Machine-learning estimates, not calculations

YSb(100) on YRh2(110) by ML-predicted r2SCAN+rVV10 → work of separation 2.33 J/m²